| compound | space group | system | functional | remark | result |
|---|---|---|---|---|---|
| PrTi3Tc4 | Pmmm | (112) surface | ML-r²SCAN | - | work function 3.85 eV |
| Sn | #166 | dilute solid solution of titanium | ML-r2SCAN+rVV10 | - | impurity solution energy relative to its pure element 1.30 eV |
| film of In(101) on InGaN2(010) [wurtzite (10-10)] | - | - | ML-r2SCAN+rVV10 with HSE06 band edges | this method failed a lab check | n-type Schottky barrier 0.05 eV |
| MgAu in contact with AlN(10-10) | - | - | ML-r2SCAN with HSE06 band edges | this method failed a lab check | n-type Schottky barrier 2.80 eV |
| Sm6GeAs2Se3 | C2/m | - | ML-r2SCAN+rVV10 | - | ΔHf -1.92 eV/atom |
| KAlGeO3 | #33 | C_O | ML-DD-RSH-CAM | further charges may be stable | (+/0) thermodynamic transition level above the valence band edge 2.42 eV |
| Ba3HfNb2O9 | P-3m1 | - | ML-r²SCAN | without LO-TO splitting | highest optical phonon frequency at Γ 738 cm^-1 |
| cubic ZnS(111)A/hexagonal ZnS(0001)B [4H polytype] heterostructure, coincidence cell 2 | - | - | ML-r2SCAN+rVV10 with HSE06 band edges | - | valence band step from the substrate to the film 0.01 eV |
| Ag(111)/scheelite-type LiYF4(101) stack | - | - | ML-r2SCAN+rVV10 | this method failed a lab check | work of separation 0.38 J m⁻² |
| CaCo2V2O8 | P21/m | - | ML-r2SCAN+U | without LO-TO splitting | highest optical phonon frequency at Γ 916 cm^-1 |
| (01-11) Sr2(SeN2)F2 surface | #164 | - | ML-r²SCAN | - | VBM depth below vacuum 4.71 eV |
| amorphous Ni78Ti17Al5 oxide | - | - | ML-r2SCAN+rVV10 | a learned potential made the glass | Young's modulus (Y) 113 GPa |
| LaTaO4 | #13 | Vac_Ta | ML-r2SCAN with HSE06 band edges | further charges may be stable | (0/-) thermodynamic transition level above the valence band edge 2.09 eV |
| Sr3CaNb2O9 | #164 | - | ML-r²SCAN | - | electronic part of the relative permittivity (εel) 4.28 |
| SnSe(100) (Pnma) covered by MgO(100) | - | - | ML-r2SCAN+rVV10 | this method failed a lab check | work of separation 0.41 J m⁻² |
| DyIrO4 | #98 | - | ML-r2SCAN+U and HSE06 | - | total (electronic + ionic) dielectric constant 18.8 |